Rough figures, taken from calculations and perturbed at random

Task: estimate the approximate HSE06 result for Si at a C site next to a V_C vacancy in 4H-SiC (remark: Si_C–v_C can rearrange into a lower defect).
Answer: reaction energy gain for Si_C(0) + v_C(+1) → Si_C–v_C(+1) 0.91 eV

Task: estimate the approximate HSE06 result for the first-neighbour pair formed by one Si atom in place of a host Hf atom and one Y atom in place of a host Hf atom in HfO2 in Pca21 (remark: the host may rearrange around Si_Hf–Y_Hf(+2); the host may rearrange around Y_Hf(+1)).
Answer: binding energy of the pair in charge state +2 0.85 eV

Task: estimate the approximate HSE06 result for Mg on the B site paired with a vacancy on the N site in h-BN in P63/mmc.
Answer: fixed-charge binding energy for Mg_B(-1) + v_N(-1) → Mg_B–v_N(-2) 2.72 eV

Task: estimate the approximate HSE06 result for the Ge_Si-S_O pair in alpha-quartz SiO2 (remark: Ge_Si–S_O(+3) may not be converged; the host may rearrange around Ge_Si–S_O(+3); S_O(+2) may not be converged; the host may rearrange around S_O(+2)).
Answer: complex binding energy, Ge_Si(0) + S_O(+2) + h⁺ → Ge_Si–S_O(+3) 1.5 eV

Q: What does approximate HSE06 give for a vacancy on the Zn sublattice with a vacancy left by a missing Te atom as its nearest neighbour in zinc-blende ZnTe (remark: v_Te can rearrange into a lower defect)?
A: The energy released by the reaction v_Te(0) + v_Zn(-2) → v_Te–v_Zn(-2) is 0.8 eV.

Task: estimate the approximate HSE06 result for P on the Si site next to a Zn atom occupying a Si site in silicon.
Answer: binding energy, neutral complex from neutral partners 1.45 eV

Task: estimate the approximate HSE06 result for Al in place of one In atom paired with N at an O site in bixbyite In2O3 (remark: the host may rearrange around Al_In–N_O(+5); Al_In–N_O(+5) may not be converged).
Answer: energy lowering upon pairing, Al_In(+1) + N_O(+4) → Al_In–N_O(+5) 0.67 eV

Q: What does approximate HSE06 give for a N atom occupying a S site next to a vacant S site in 2H-MoS2?
A: The complex binding energy for total charge +1 is 1.37 eV.

Task: estimate the approximate HSE06 result for a complex of substitutional F on the O sublattice and Mg on the Ti site in rutile TiO2 (remark: sensitive to the host's soft mode).
Answer: binding energy, neutral complex from neutral partners 3.99 eV

Task: estimate the approximate HSE06 result for Al on the Hf site next to C substituting for O in Hf0.5Zr0.5O2 in hafnia's polar orthorhombic form, with Hf and Zr in alternate (001) planes (remark: the host may rearrange around Al_Hf–C_O(+5); Al_Hf–C_O(+5) may not be converged; the host may rearrange around C_O(+6); C_O(+6) may not be converged).
Answer: binding energy (positive if they attract) (Al_Hf(-1) + C_O(+6) → Al_Hf–C_O(+5)) 3.21 eV

Task: estimate the approximate HSE06 result for La on the Al sublattice adjacent to the Ca_Al substitutional defect in α-Al2O3 (remark: the host may rearrange around Ca_Al–La_Al(+1)).
Answer: energy released by the reaction Ca_Al(0) + La_Al(+1) → Ca_Al–La_Al(+1) 0.43 eV

Q: What does approximate HSE06 give for a single Sc vacancy and the Al-on-Sc substitution side by side in cubic Sc2O3 (remark: the host may rearrange around Al_Sc–v_Sc(+2); the host may rearrange around v_Sc(+2); a lower state of v_Sc(+2) may be missing)?
A: The association energy for Al_Sc(0) + v_Sc(+2) → Al_Sc–v_Sc(+2) is 0.29 eV.

Task: estimate the approximate HSE06 result for the As_Si-Sn_Ge pair in SiGe, ordered as zinc blende (the real alloy is random) (remark: As_Si–Sn_Ge(+1) can rearrange into a lower defect; Sn_Ge(0) can rearrange into a lower defect).
Answer: fixed-charge binding energy (q = +1) 0.07 eV

Q: What does approximate HSE06 give for the F_O-V_O pair in hafnon (HfSiO4)?
A: The binding energy at E_F = mid-gap is 0.34 eV.

Q: What does approximate HSE06 give for the Ge_La-N_O complex in hexagonal La2O3 in P-3m1 (remark: the host may rearrange around N_O(+1))?
A: The pair binding energy at total charge +2 is 1.05 eV.

Q: What does approximate HSE06 give for the Li_Zn-V_Zn pair in wurtzite ZnO (remark: Li_Zn probably holds its hole too weakly here)?
A: The complex binding energy with E_F at mid-gap is -0.23 eV.

Task: estimate the approximate HSE06 result for substitutional Cu on the Ga site directly beside the In-on-Ga substitution in zinc-blende GaAs.
Answer: stabilization energy of the pair in Cu_Ga(-2) + In_Ga(0) → Cu_Ga–In_Ga(-2) 0.52 eV

Q: What does approximate HSE06 give for the nearest-neighbour pair of a single Sc atom replacing Zr and Ti occupying one Zr site in monoclinic ZrO2 (remark: the host may rearrange around Sc_Zr–Ti_Zr(+2); the host may rearrange around Sc_Zr(+1))?
A: The binding energy of the pair in charge state +2 is -0.2 eV.

Q: What does approximate HSE06 give for a single Zn atom replacing Cu in the first coordination shell of a vacancy left by a missing O atom in cuprite Cu2O?
A: The reaction energy gain for Zn_Cu(-1) + v_O(0) → Zn_Cu–v_O(-1) is 0.62 eV.

Q: What does approximate HSE06 give for the Fe_Ga-Li_Ga complex in wurtzite GaN in P63mc?
A: The Fermi-level-dependent binding energy at the conduction band's bottom is -0.25 eV.

Task: estimate the approximate HSE06 result for a vacant Ge site as a nearest neighbour of substitutional Si on the Ge site in quartz-type GeO2 (remark: the host may rearrange around Si_Ge–v_Ge(-2); Si_Ge–v_Ge can rearrange into a lower defect; v_Ge can rearrange into a lower defect).
Answer: pair binding energy at total charge -2 0.22 eV

Q: What does approximate HSE06 give for one Ti atom in place of a host Si atom immediately neighbouring the C_N substitutional defect in β-Si3N4 in P63/m?
A: The binding energy (positive if they attract) (between neutral defects) is -0.54 eV.

Task: estimate the approximate HSE06 result for a complex of S occupying one O site and Sn occupying one Ga site at nearest-neighbour separation in monoclinic Ga2O3.
Answer: binding energy in the neutral charge state -0.07 eV

Q: What does approximate HSE06 give for Hf on the Y site beside Hf on the Y site in bixbyite Y2O3?
A: The binding energy (positive if they attract) (Hf_Y(0) + Hf_Y(+1) → Hf_Y–Hf_Y(+1)) is -0.28 eV.

Task: estimate the approximate HSE06 result for a vacant S site beside an Al_Zn substitution in sphalerite (ZnS).
Answer: stabilization energy of the pair in Al_Zn(+1) + v_S(+2) → Al_Zn–v_S(+3) -1.38 eV

Q: What does approximate HSE06 give for F on the O sublattice next to the H_i defect in Si2N2O in Cmc21 (remark: the host may rearrange around F_O–H_i(0))?
A: The binding energy associated with F_O(+1) + H_i(-1) → F_O–H_i(0) is 2.88 eV.

Task: estimate the approximate HSE06 result for Be on Al's site next to a vacancy of Al in wurtzite AlN (remark: Be_Al–v_Al(-4) may not be converged; Be_Al–v_Al can rearrange into a lower defect; v_Al can rearrange into a lower defect).
Answer: binding energy (positive if they attract) (Be_Al(-1) + v_Al(-3) → Be_Al–v_Al(-4)) -1.47 eV

Q: What does approximate HSE06 give for Zn in place of one In atom next to a vacant P site in zinc-blende InP?
A: The fixed-charge binding energy (q = +2) is 1.16 eV.

Q: What does approximate HSE06 give for the Sb_Sn-Zn_Sn complex in tetragonal rutile SnO2?
A: The binding energy at E_F = mid-gap is 1.18 eV.

Q: What does approximate HSE06 give for the V_O-V_Zn pair in crystalline InGaZnO4, with Ga and Zn ordered in rows (remark: the host may rearrange around v_Zn(0))?
A: The pair binding energy at total charge +2 is 0.84 eV.

Q: What does approximate HSE06 give for an interstitial H atom adjacent to the Ca_La substitutional defect in rhombohedral LaAlO3?
A: The fixed-charge binding energy (q = 0) is 0.82 eV.

Task: estimate the approximate HSE06 result for Cd on Ga's site next to Zn on Ga's site in zinc-blende GaP in F-43m.
Answer: neutral-state association energy 0.53 eV